Estimates, from a fitted model

# ML-estimated Young's modulus [GPa]; ML-estimated bulk modulus B [GPa]
Hf₀.₉₇Sc₀.₀₃ZrWC₃ 450, 270
Ti₁₂Sn₃Ge₂C₇ 260, 170
Ti₀.₈W₀.₂C 502, 270
NbCo 230, 220
GdCo₄.₃Ni₀.₇ 150, 130
Hf₆Sn₃C₅Si₂ 210, 150
Hf2Ti2SnC3 290, 190
Ti₂V₈Ge₉N (space group Fm-3m, #225) 260, 160
RuW₂ 330, 320
Ca₃Cl₄O₁₇ 36, 31
ZrFeSb 160, 120
Co₁.₄₈Cr₀.₅₂FeGe 210, 190
V12Ti3Li 100, 140
Y0.18Zr0.82Fe2 170, 140
Ti₀.₁₅Nb₀.₈₅C 502, 290
PtCoMoTiMnC₅ 260, 220